Learned estimates of DFT results for known or invented materials (not simulated directly):

Crystal  Symmetry  System  Theory  Remark  Result
In0.8125Ga0.1875As0.5P0.5/InAlP (In content 81.25%) heterostructure, pseudomorphic on InP(001)  -  -  ML-HSE06+SOC  this method failed a lab check  conduction band offset ΔEc (positive if lower in the first layer) 0.45 eV
interface between Cd3Co and Al2O3  -  -  ML-r²SCAN  a learned potential made the glass  work of separation W_sep without relaxation 0.52 J m⁻²
non-crystalline germanium-silicon-tellurium-selenium (30 at.% Ge, 8 at.% Si, 20 at.% Te and 42 at.% Se)  -  -  an ML model of a learned potential  -  density 4.39 g/cm^3
MoB on InP(110)  -  -  ML-r²SCAN with HSE06 band edges  this method failed a lab check  Schottky barrier to the conduction band 0.23 eV
(010)-oriented Bi2Sb3P3 surface  C2/m, no. 12  -  ML-r²SCAN+rVV10  -  vacuum work function 4.33 eV
Nb in contact with GaSb(100)  -  -  ML-r²SCAN  -  specific interface energy γi 0.48 J m⁻²
interface between crystalline Nb3HfC4 and HfO2  -  -  ML-r²SCAN  a learned potential made the glass; this method failed a lab check  Φm,eff 4.11 eV
CuTb3SiSe7  P63, no. 173  lanthanum on the selenium site (La_Se)  ML-DD-RSH-CAM  further charges may be stable; 4f levels left out  (1+/0) donor level above the valence band 1.90 eV
Cu3NbS4(110) [P-43m] with an AgCoO2(10-10) [P63/mmc] overlayer  -  -  ML-r²SCAN+rVV10  this method failed a lab check  work of separation 0.88 J m⁻²
CuZrMgSi  F-43m, no. 216  -  ML-r²SCAN  -  plasma frequency 4.71 eV
Ca2As2O7  P-1, no. 2  -  ML-HSE06  -  estimated band gap 5.45 eV
W(111) [Im-3m] with a BaS(100) [Fm-3m] overlayer, coincidence cell 3  -  -  ML-r²SCAN+rVV10  this method failed a lab check  work of separation 1.57 J m⁻²
DyPS4  I41/acd, no. 142  chlorine on the sulfur site (Cl_S), in the growth that favours it most  ML-r²SCAN with HSE06 band edges  further charges may be stable  ΔHf (EF = E_VBM + Eg/2) 1.18 eV
YAg in contact with GaN(0001)  -  -  ML-r²SCAN with HSE06 band edges  this method failed a lab check  Schottky barrier to the conduction band 0.98 eV
CoGe  Pm-3m  (211) surface  ML-r²SCAN  -  vacuum work function 4.68 eV
FeW7Se16  P-6m2  -  ML-r²SCAN  -  formation enthalpy -0.54 eV atom⁻¹
Bi(0001)–ZrS3 monolayer interface  -  -  ML-r²SCAN+rVV10 with HSE06 band edges  this method failed a lab check  Schottky barrier to the conduction band 0.10 eV
GaN channel with a B0.7La0.3O0.91N0.39 dielectric  -  -  ML-r²SCAN with hybrid band edges  a learned potential made the glass; this method failed a lab check  conduction band offset ΔEc (positive if lower in the semiconductor) 2.66 eV
AlRbBr4  R3c, no. 161  -  ML-r²SCAN+rVV10  -  effective mass of electrons 0.38 m₀
NaErS2(10-14) [R-3m] with a NbGe2(0001) [P6222] overlayer  -  -  ML-r²SCAN+rVV10  this method failed a lab check  work of separation 1.02 J m⁻²
Cd4Te3Se  P-43m, no. 215  migration of the cadmium interstitial, ion charge: 2, path: the easiest  ML-HSE06 on a learned potential's paths  -  migration barrier Em 0.55 eV
non-crystalline Te22.9Al13.2Ti1.5O49.9N12.5  -  -  an ML model of a learned potential  -  density 4.31 g/cm^3
non-crystalline boron-phosphorus (23 at.% B and 77 at.% P)  -  -  ML-r²SCAN  a learned potential made the glass  density 3.43 g/cm^3
V7OsSr12O32  P1, no. 1  -  ML-r²SCAN  -  elastic shear modulus 35.1 GPa